Estimated by a model fitted to DFT

ML-predicted r²SCAN+rVV10 gives Fd-3m ZrMo2(110) on Pnma Ru2Si(010) a work of separation of 4.91 J/m². ML-predicted r²SCAN+rVV10 gives Cu(001) on a NbN(110) substrate (remark: this method has passed no lab check, and failed one on pairs that react) a work of separation of 2.97 J/m².